Machine-learning estimates, not calculations

| Formula | Theory | Remark | Work of separation [J/m²] |
|---|---|---|---|
| ZrAl3(001) on TaP(001) | surrogate r2SCAN+rVV10 | - | 4.07 |
| AuSn4(001) on Mo(110) | surrogate r2SCAN+rVV10 | - | 2.76 |
| R-3m HgIn(11-20) on P63mc KSnAs(10-10) | surrogate r2SCAN+rVV10 | this method failed a lab check: work of separation | 0.8 |
| Fm-3m Pd(111) on Fd-3m YPt2(111) | surrogate r2SCAN+rVV10 | - | 4.2 |